Estimated by a model fitted to DFT

We ran ML-predicted r2SCAN+rVV10 on the MgB2(10-11) [P6/mmm]/MoTe2(0001) [P6_3/mmc] interface (remark: this method failed a lab check: work of separation) and found that its work of separation is 0.5 J/m^2. When the Cu(100) [Fm-3m]/RuP2(001) [Pnnm] interface is calculated with ML-predicted r2SCAN+rVV10 (remark: this method failed a lab check: work of separation), the work of separation is 2.7 J/m^2. When P63/mmc Zr(0001) on Pnma Cr3C2(101) is calculated with ML-predicted r2SCAN+rVV10, the work of separation is 4.8 J/m^2. When the TiRe(110) [Pm-3m]/Pd(110) [Fm-3m] interface is calculated with ML-predicted r2SCAN+rVV10, the work of separation is 5.1 J/m^2. We ran ML-predicted r2SCAN+rVV10 on the TiN(100) [Fm-3m]/SrMg(110) [Pm-3m] interface and found that its work of separation is 1.2 J/m^2. We ran ML-predicted r2SCAN+rVV10 on the Nd(0001) [P6_3/mmc]/NiSi2(111) [Fm-3m] interface and found that its work of separation is 3.5 J/m^2. When the V3B4(001) [Immm]/Pd3Sn(111) [Pm-3m] interface is calculated with ML-predicted r2SCAN+rVV10, the work of separation is 3.9 J/m^2. We ran ML-predicted r2SCAN+rVV10 on the SrMg2N2(0001) [P-3m1]/AuI(001) [P4_2/ncm] interface and found that its work of separation is 0.3 J/m^2. We ran ML-predicted r2SCAN+rVV10 on the GaPO4(10-12) [P3_121]/BeS(110) [F-43m] interface and found that its work of separation is 1.1 J/m^2. When the interface between Ce(111) and HfSi2(111) (C49 structure) is calculated with ML-predicted r2SCAN+rVV10 (remark: this method has passed no lab check, and failed one on pairs that react), the work of separation is 3.1 J/m^2. We ran ML-predicted r2SCAN+rVV10 on the YSi2(10-11) [P6/mmm]/BaSnO3(100) [Pm-3m] interface (remark: this method failed a lab check: work of separation) and found that its work of separation is 1.7 J/m^2. When the Ir3Si(101) [I4/mcm]/Ni3C(01-12) [R-3c] interface is calculated with ML-predicted r2SCAN+rVV10, the work of separation is 4.6 J/m^2. We ran ML-predicted r2SCAN+rVV10 on the interface between Al(001) and YSi(111) (CrB structure) (remark: this method has passed no lab check, and failed one on pairs that react) and found that its work of separation is 1.9 J/m^2. We ran ML-predicted r2SCAN+rVV10 on the Hf(10-10) [P6_3/mmc]/Al2O3(01-12) [R-3c] interface (remark: this method failed a lab check: work of separation) and found that its work of separation is 2.1 J/m^2. When the WP2(010) [Cmc2_1]/SiO2(10-10) [P3_221] interface is calculated with ML-predicted r2SCAN+rVV10 (remark: this method failed a lab check: work of separation), the work of separation is 1.7 J/m^2. When the Ca2PI(0001) [R-3m]/CdSe(11-20) [P6_3mc] interface is calculated with ML-predicted r2SCAN+rVV10, the work of separation is 0.3 J/m^2. When the LaInO3(100) [Pnma]/Cu3TaSe4(110) [P-43m] interface is calculated with ML-predicted r2SCAN+rVV10, the work of separation is 0.9 J/m^2. When the BaTiF6(01-12) [R-3m]/KI(100) [Fm-3m] interface is calculated with ML-predicted r2SCAN+rVV10, the work of separation is 0.3 J/m^2. When the Pt(111) [Fm-3m]/LuNbO4(010) [C2/c] interface is calculated with ML-predicted r2SCAN+rVV10 (remark: this method failed a lab check: work of separation), the work of separation is 0.8 J/m^2. We ran ML-predicted r2SCAN+rVV10 on the Co2B(101) [I4/mcm]/RbYS2(10-11) [R-3m] interface (remark: this method failed a lab check: work of separation) and found that its work of separation is 0.9 J/m^2. We ran ML-predicted r2SCAN+rVV10 on the HfH2(112) [I4/mmm]/K2Se3(110) [Cmc2_1] interface (remark: this method failed a lab check: work of separation) and found that its work of separation is 1.4 J/m^2. We ran ML-predicted r2SCAN+rVV10 on P4/mmm FePd(101) on I4/mcm W5Si3(101) and found that its work of separation is 3.9 J/m^2. We ran ML-predicted r2SCAN+rVV10 on the HfSiS(001) [P4/nmm]/CuAl(11-2) [C2/m] interface and found that its work of separation is 0.8 J/m^2. When the Hf3AlN(021) [Cmcm]/MgGeO3(110) [C2/c] interface is calculated with ML-predicted r2SCAN+rVV10 (remark: this method failed a lab check: work of separation), the work of separation is 1.9 J/m^2. We ran ML-predicted r2SCAN+rVV10 on the In(001) [I4/mmm]/PbTe(100) [Fm-3m] interface (remark: this method failed a lab check: work of separation) and found that its work of separation is 0.6 J/m^2. We ran ML-predicted r2SCAN+rVV10 on the MoO2(10-1) [P2_1/c]/TlF(100) [Pbcm] interface (remark: this method failed a lab check: work of separation) and found that its work of separation is 0.4 J/m^2. We ran ML-predicted r2SCAN+rVV10 on Im-3m K(110) on P-6m2 NbN(10-12) and found that its work of separation is 1.3 J/m^2. When Pm-3m PrMg(100) on I41md NbAs(001) is calculated with ML-predicted r2SCAN+rVV10, the work of separation is 2.9 J/m^2. We ran ML-predicted r2SCAN+rVV10 on the LaMg3(100) [Fm-3m]/PbS(100) [Fm-3m] interface (remark: this method failed a lab check: work of separation) and found that its work of separation is 1.7 J/m^2. We ran ML-predicted r2SCAN+rVV10 on the TeO2(110) [P4_12_12]/SiO2(10-11) [P3_221] interface and found that its work of separation is 2.5 J/m^2. We ran ML-predicted r2SCAN+rVV10 on the interface between Al(001) and Zr-terminated SrZrO3(010) (orthorhombic perovskite structure) (remark: this method failed a lab check: a work of adhesion's change between two substrates) and found that its work of separation is 1.2 J/m^2. When the TaAs(101) [I4_1md]/V3Sn(111) [Pm-3n] interface is calculated with ML-predicted r2SCAN+rVV10, the work of separation is 3.8 J/m^2.